Learned estimates of DFT results for known or invented materials.

With ML-r²SCAN+rVV10, we obtain for Pbcn Rh2O3(100) on P42/mnm GeO2(100), fit 2 (remark: this method failed a lab check) a work of separation of 1.05 J/m².
With ML-r²SCAN+rVV10 with HSE06 band edges, we obtain for the ZrO2(001) (baddeleyite structure)–Cu(001) interface an electron barrier of 1.20 eV.
Calculations on a Br-for-Te substitution (Br_Te) in ordered BeTe0.5Se0.5 (R3m, #160) with ML-HSE06 (remark: further charges may be stable) yield a transition level above valence band (+1/0) of 2.39 eV.
With ML-r2SCAN, we obtain for AgGa6Al5 (C2/m) a plasma frequency of 9.02 eV.
With ML-r²SCAN+rVV10, we obtain for Mn4In4Bi4Br3Cl21 (P-1) a hole mass of 4.9 m_e.
With ML-r2SCAN, we obtain for Ca5 Sr7 (C2/m, #12) a plasma frequency of 2.23 eV.
With ML-r²SCAN with HSE06 band edges, we obtain for a film of YPt2 on diamond(111) (remark: this method failed a lab check) an electron barrier of 4.12 eV.
Calculations on a-Se-Te-Ge-As (33 at.% Te, 13 at.% Ge and 11 at.% As, balance Se) with ML-r²SCAN+rVV10 (remark: a learned potential made the glass) yield a Young's modulus of 16.1 GPa.
With ML-r2SCAN, we obtain for Zr8Sc9Ti3In8 (Cmmm) a plasma frequency of 1.64 eV.
With ML-r2SCAN, we obtain for a film of TiP on BP(110) an interface energy of 2.04 J/m².
With ML-r²SCAN on a learned potential's paths, we obtain for diffusion of interstitial O in In2 O6 Sr3 (I4/mmm, #139) (ion charge: -2, path: the easiest) a migration barrier of 0.88 eV.
With ML-r2SCAN, we obtain for a Hf1 O9 Si3 Sr1(0001) slab (P-6c2, #188) (from the bulk band edges) an ionization potential of 4.09 eV.
Calculations on the junction between GaAsSb (Sb fraction 0.0625) and In0.3125Al0.6875As0.6875P0.3125 (substrate: GaP(110)) with ML-HSE06 + SOC (remark: this method failed a lab check) yield a hole barrier from the first layer into the second of 0.56 eV.
Calculations on Na5Eu4Si4O16F (I-4) with ML-HSE06 yield a predicted band gap of 3.35 eV.
With ML-r²SCAN+U, we obtain for Ge1 O12 Ru3 Ti2 (I41md, #109) a shear modulus of 112 GPa.
With ML-r2SCAN, we obtain for a Mo1 Nb1 S4 Sb2(0 0 1) slab (P21/c, #14) a work function of 5.17 eV.
Calculations on a film of LaSn3 on AlGaN2(10-10) with ML-r2SCAN yield an interface energy of 0.80 J/m².
With ML-HSE06, we obtain for a F4 Mg1 Mn1(1 1 0) slab (I41/a, #88) (from the bulk band edges) an ionization potential of 8.06 eV.
Calculations on the Al2O3(100) (β-gallia structure)–In(101) interface with ML-r²SCAN+rVV10 (remark: this method failed a lab check) yield a work of separation of 0.36 J/m².
Calculations on Tm2Te3 (Fddd) with ML-r²SCAN+rVV10 yield a hole mass of 0.44 m_e.
Calculations on Ac1 Ge1 O6 Sb1 (P-31c, #163) with ML-r2SCAN yield an energy of formation of -2.37 eV per atom.
Calculations on Cd2 S1 Se7 Si3 (P1, #1) with ML-r²SCANh yield an electronic permittivity of 5.57.
Calculations on the (10-12) surface of Ti2Ni3Pd (P-3m1) with ML-r2SCAN yield a surface energy of 2.02 J/m².
Calculations on B1 Cd1 Na1 Se3 (P-1, #2) with ML-r²SCAN+rVV10 yield a mean lattice thermal conductivity with one isotope of each element at 300 K by the Boltzmann equation in r2SCAN of 0.65 W/(m K).
With ML-r2SCAN, we obtain for Ru3Ir/HfO2, with 4.5 O/nm² at the interface (remark: a learned potential made the glass; this method failed a lab check) an effective work function of 5.11 eV.
Calculations on B3 Ca5 F1 O9 (C2221, #20) with ML-r2SCAN (remark: without LO-TO splitting) yield a top optical phonon of 1347 cm⁻¹.
With ML-HSE06 + SOC, we obtain for the junction between In0.5Al0.3125Ga0.1875As and HgCdSe (Hg fraction 0.1875) (substrate: CdSe(001)) (remark: this method failed a lab check) a hole barrier from the first layer into the second of 0.60 eV.
With ML-r2SCAN, we obtain for ordered ZnGeSb0.5P1.5 (C2, #5) a mean electron mass of 0.245 electron masses.
With ML-r2SCAN, we obtain for amorphous Al-Fe-W alloy (43 at.% Fe and 6 at.% W, balance Al) (remark: a learned potential made the glass; the modulus is about 15% above a fully relaxed glass's) a Young's modulus of 137 GPa.
Calculations on a neutral O monovacancy (V_O) in Ba2 O9 Ta5 (P4/mmm, #123) (O-rich chemical potentials) with ML-r2SCAN yield a defect formation energy of 6.32 eV.
Calculations on As4 Be1 Cd1 Sn2 (P-1, #2) with ML-r²SCAN+rVV10 yield an energy of formation of -0.18 eV per atom.
Calculations on 1L Sb2Te3 contacted by Mo(110) with ML-r²SCAN+rVV10 yield a unrelaxed work of separation of 2.92 J/m².